Machine-learning estimates, not calculations

* zinc-blende ZnS, extra, interstitial Ni atom beside Li at a Zn site: ML-HSE06 E_B (neutral) 2.26 eV